# Neural-network predictions for materials that may not exist

Y<sub>9</sub>Tm<sub>3</sub>U<sub>2</sub>O<sub>24</sub> [P4<sub>1</sub>22], Y diffusion via vacancies, ion charge: 3, path: the easiest; ML-r2SCAN on a learned potential's paths; activation energy for migration: 2.6 eV
Fm-3m TbTe(100) on Pm-3m MgAu(110), fit 4; ML-r2SCAN+rVV10 (remark: this method failed a lab check); work of separation (WoS): 1.2 J/m²
Pt<sub>3</sub>Fe<sub>2</sub>Si<sub>3</sub>(11-20) slab [P6<sub>3</sub>/mcm]; ML-r2SCAN meta-GGA; work function φ: 4.9 eV
Mn(SO<sub>4</sub>)(SeO<sub>3</sub>) [P-3]; ML-r2SCAN+rVV10; effective mass of electrons: 5 m₀
Cr(110) on a SrSnO<sub>3</sub>(001) substrate; ML-r2SCAN+rVV10 with HSE06 band edges; electron barrier height: -0.3 eV
monolayer BiOCl/V(110); ML-r2SCAN+rVV10; unrelaxed interfacial cleavage energy: 2.6 J/m²
amorphous Ta63Hf21Mg16 oxide; ML-r2SCAN meta-GGA (remark: a learned potential made the glass); static dielectric constant ε<sub>0</sub>: 18
Ti<sub>2</sub>CrCu(112) slab [P4/mmm]; ML-r2SCAN meta-GGA; surface formation energy: 2.1 J/m²